ML estimates for real and hypothetical materials:

With ML-r2SCAN meta-GGA, we obtain for the a-SiO2/a-HfO2 heterostructure with a ternary oxide interlayer of 75 cation% Ti and 25 cation% Na (remark: a learned potential made the glass; this method failed a lab check; the HfO2 is largely crystalline) a gate threshold voltage shift of -0.597 V.

With ML-r2SCAN meta-GGA, we obtain for Na3CrO4·3H2O (space group R3) (for T = 300 K) a k_L (no isotope scattering) of 1.55 W/(m·K).

Calculations on the a-SiO2/a-HfO2 heterostructure with a ternary oxide interlayer of 75 cation% La and 25 cation% Yb with ML-r2SCAN meta-GGA (remark: a learned potential made the glass; this method failed a lab check; the HfO2 is largely crystalline) yield a gate threshold voltage shift of -0.557 V.

Calculations on a hexagonal Zr(0001)/C54 RuAl2(001) stack with ML-r2SCAN+rVV10 with HSE06 band edges (remark: this method failed a lab check) yield an n-type Schottky barrier height of 0.76 eV.

Calculations on InGaTe3 (indium gallium telluride) (space group Cm) with ML-r2SCAN+rVV10 yield a K_0 of 27.1 GPa.

Calculations on a (10-14) slab of RbYSe2 (rubidium yttrium selenide) (space group R-3m) with ML-r2SCAN meta-GGA yield a VBM depth below vacuum of 4.73 eV.

With ML-r2SCAN+rVV10 with HSE06 band edges, we obtain for CuPd(110) in contact with SrO-terminated SrTiO3(001) an n-type Schottky barrier height of 1.47 eV.

With ML-r2SCAN meta-GGA, we obtain for the (011) surface of NbV3Bi2As3 (space group Fddd) a γ_surf of 0.85 J/m^2.

Calculations on CoSnSi2As5 (space group Pca21) with ML-r2SCAN+rVV10 yield an E_f of -0.11 eV atom⁻¹.

With ML-r2SCAN with HSE06 band edges, we obtain for β-Ga2O3(-201) covered by LaZn5 (remark: this method failed a lab check) an n-type Schottky barrier height of -0.17 eV.

With an ML model of a learned potential, we obtain for amorphous Sn19As16Se48Te17 a volumetric mass density of 4.90 g/cm³.

Calculations on amorphous Pb–Bi–O (24.7 at.% Pb, 20.2 at.% Bi and 55.1 at.% O) with ML-r2SCAN+rVV10 (remark: a learned potential made the glass) yield a volumetric mass density of 8.24 g/cm³.